A fitted model's guesses for real and hypothetical materials:

CaSn3(P2O7)2 (space group P21/c)
functional: ML-r2SCAN meta-GGA
K_0: 31.7 GPa

Cs12BaAgAs9P (space group P63/mmc)
functional: ML-r²SCAN+rVV10
K_0: 16.9 GPa